HfSn on a c-BN(001) substrate; ML-r²SCAN with HSE06 band edges (remark: this method failed a lab check); φBn 3.09 eV
ordered Na0.75Li0.25CO2 [#2], (11-2) slab; ML-r²SCAN+rVV10; valence band maximum below the vacuum level 6.03 eV
glassy Al33.1Ta8.8O31.4N26.8; ML-DFT (r2SCAN) (remark: a learned potential made the glass); static dielectric constant 12.4
ScRe2 on c-BN(110); ML-r²SCAN with HSE06 band edges (remark: this method failed a lab check); φBn 2.90 eV
La1 S2 Sb1 [#11]; ML-hybrid DFT (HSE06); estimated band-gap energy 0.00 eV
Fe11 Si1 Y1 [#12]; ML-DFT (r2SCAN); ωp 3.40 eV
melt-quenched amorphous SnNb (atomic ratio Sn:Nb = 57:43); ML-DFT (r2SCAN) (remark: a learned potential made the glass); mass density (ρ) 7.73 g/cm³
La0.5Y0.5ScO3/KTaO3 on PbTiO3(001); an ML model of a dielectric-dependent hybrid+SOC (remark: this method failed a lab check); CBO (KTaO3 relative to La0.5Y0.5ScO3) -2.73 eV
bilayer MnTe2; ML-r²SCAN+rVV10 (remark: this method failed a lab check); interfacial work of separation 0.384 J m⁻²
amorphous Zn0.8P0.2O1.1 on 4H-SiC; ML-r²SCAN with hybrid band edges (remark: a learned potential made the glass; this method failed a lab check); conduction-band offset ΔEc (Zn0.8P0.2O1.1 minus 4H-SiC) -0.79 eV
Cs2 Pb1 Te2 [#81]; ML-DFT (r2SCAN) (remark: without LO-TO splitting); ω_max(Γ) 135 cm⁻¹
Al1 Fe1 V1 [#107], (112) slab; ML-DFT (r2SCAN); work function Φ 4.10 eV